These calculated values have been blurred a little, so none is exact

{"formula": "diamond cubic Si", "sg": "Fd-3m", "case": "S on Si's site next to Sn on Si's site", "xc": "approximate HSE06", "Eb (positive = bound) for Fermi level at the valence band maximum [eV]": 0.37}
{"formula": "monoclinic hafnium oxide", "sg": "P21/c", "case": "Nb(Hf)-Sc(Hf)", "xc": "approximate HSE06", "Eb (positive = bound) for Fermi level at the conduction band minimum [eV]": -0.2}
{"formula": "4H-SiC", "sg": "P63mc", "case": "F on C's site next to interstitial F", "xc": "approximate HSE06", "(+/2+) charge transition level above the VBM [eV]": 2.49}
{"formula": "wurtzite gallium nitride", "sg": "P63mc", "case": "C(N)-Ge(Ga)", "xc": "approximate HSE06", "remark": "the host may rearrange around C_N(+3)", "Eb (positive = bound) for Fermi level at the valence band maximum [eV]": 0.13}